Neural-network predictions for materials that may not exist (not simulated directly)

ML-r2SCAN+U run on SrTaWO6 (P42nm) finished: modulus of elasticity = 193 GPa
ML-r2SCAN meta-GGA run on Li₄Pt₄MgSb₃ (P4̄3m, cubic) finished: modulus of elasticity = 94 GPa
ML-r2SCAN meta-GGA run on ZrCo2SiB (P-3m1) finished: modulus of elasticity = 298 GPa
ML-r2SCAN+rVV10 run on barium hexafluorophosphate (P1̄, triclinic) finished: modulus of elasticity = 33.7 GPa